Estimates, from a fitted model

Each compound, then its ML-estimated shear modulus [GPa]
Ni₂CdTiP₂: 64
Ca2Eu6Cd7P10: 35.2
VMoN: 164
Mn2AlCl2: 18.7
Ag₂MgGeSe₄: 14.4
KZn₀.₀₅Ni₀.₉₅F₃: 43.1
ZnAgLaN₂: 55
Hf₃Si₀.₈Ge₀.₂C₂: 129
EuBr3: 11.0
FeMg₂Cl₆: 14.8
V₂MgC: 89
MgSiS₃: 29.0
GeNF: 51
Tb3Fe5S12: 31.3
Er₂I₃: 12.3
CoCd₄Ge₄Sb₂As₇: 26.7
La1.88Dy0.12C2.566: 39.8
Mo₂As: 82
F₂₁La₃Ni₂Ti₂: 30.3
Ca₀.₂Yb₀.₈ (P6₃/mmc, #194): 10.0
Sr2Na8SnCl2O8: 27.0
VAl₂: 82
Sn₂AlRbO₆: 68
Nb₁.₂₆Zn₁.₇₄: 79
Sr3Sb1.4925Bi0.4975S0.006Te0.004: 19.8
MnSc₂O₄: 67
Co0.08Hg0.92I: 7.7
diphosphorus trisulfide: 11.0
Li₄SrTeO₆: 54
CrNbS4: 32.7
Zn3N: 44.6
SrH₂O₂: 19.6